Machine-learning estimates, not calculations

Q: What does ML-predicted r²SCAN+rVV10 give for a Pbcn Mo2C(010)/R-3m Ba2PCl(0001) stack (remark: this method failed a lab check: work of separation)?
A: The work per unit area to separate the interface into two free surfaces is 1.18 J/m².

Task: estimate the ML-predicted r²SCAN+rVV10 result for R-3m Bi(0001) on R-3c Ga2O3(10-11) (remark: this method failed a lab check: work of separation).
Answer: work per unit area to separate the interface into two free surfaces 0.58 J/m²